Wherever a method is named below, the value is a machine-learned estimate of what it would give, not a calculation or measurement. Some random noise has been added.

Surrogate HSE06 predicts the pairing energy (isolated neutral defects minus neutral pair, positive if bound) for a complex of substitutional Cu on the Si site and an extra N atom between lattice sites at nearest-neighbour separation in SiGe (F-43m) to be 0.8 eV.
Question: For a defect pair in β-Si3N4 with B at an interstitial site next to substitutional Ge on the Si site, what is the binding energy (energy released when two neutral defects form a neutral pair) in surrogate HSE06? Answer: about 1.21 eV.
With the surrogate r2SCAN functional, the segregation energy per atom (most stable interface position minus a position inside the semiconductor) for one Ga atom in place of a host Si atom at the boundary between Si(110) and a film of ZrSi (remark: an idealized interface) works out to -0.6 eV.
This section concerns an interstitial Li atom and Be substituting for Ge on neighbouring sites in germanium, whose pair stabilization energy (energy saved by combining two neutral defects into a neutral complex) in surrogate HSE06 is 1.4 eV.
This section concerns NiAl(110)/Co2Si-type Ni2Si(210) with B at 11.3 atoms per nm² between film and substrate (remark: this method has passed no lab check, and failed one on pairs that react), whose relaxed work of adhesion in surrogate r2SCAN+rVV10 is 3.3 J/m².
Note on a single N vacancy adjacent to a single Ag interstitial in β-Si3N4: pair dissociation energy (energy needed to split the neutral pair into isolated neutral defects) with surrogate HSE06 is 2.6 eV.
The short answer is that the surrogate HSE06 pair binding strength (energy by which the neutral pair lies below its separate neutral constituents) for interstitial Ta immediately neighbouring an extra Ta atom between lattice sites in InGaAs2 is 1.8 eV.
Our surrogate HSE06 estimate of the defect-pair binding energy for an extra H atom between lattice sites immediately neighbouring substitutional Sb on the O site in SnO (P4/nmm) (remark: all defects neutral) is about 0.7 eV.
Q: What is the surrogate HSE06 defect-pair binding energy (all species neutral, positive for attraction) for a vacancy on the Ca sublattice paired with Ru at a site normally held by Ca at nearest-neighbour distance in CaF2 (Fm-3m)? A: about 6.8 eV.
In the case of the vacancy-centred Bi2C2V cluster in Si (Fd-3m), the vacancy-dopant cluster binding energy (amount by which the neutral cluster lies below all its isolated neutral parts) from surrogate HSE06 is 4.7 eV.
Entry for Pt at an interstitial site at the interface between VSi2 and Ge(001) (remark: an idealized interface): surrogate r2SCAN interface segregation energy (referenced to the dopant inside the semiconductor, negative if the best interface site attracts it) = -3.3 eV.
If you need the solute segregation energy (energy with the dopant at its preferred interface site less that with it in the semiconductor) for an extra Au atom between lattice sites at the plane of contact between Ti3Cu4 and Si(001) (remark: an idealized interface), surrogate r2SCAN gives about -2.7 eV.
Question: For one Ni atom in an interstitial position and one B atom in place of a host Si atom in adjacent positions in the Si (Fd-3m) lattice (remark: all defects neutral), what is the pairwise binding energy in surrogate HSE06? Answer: 1.45 eV.
The surrogate r2SCAN value of the bulk-to-interface segregation energy for Mg substituting for Si at the interface of Lu (hcp) on Si(001) (remark: an idealized interface) is about -2.9 eV.
The neutral complex binding energy for a vacancy left by a missing W atom and substitutional P on the W site in adjacent positions in the monolayer WS2 lattice, according to surrogate HSE06, is 1.6 eV.
We report the surrogate r2SCAN segregation energy (dopant energy at the best interface site minus that inside the semiconductor) for the Zn interstitial at the plane of contact between Ti5Si3 and SiGe(001) (remark: an idealized interface) as about -1.9 eV.
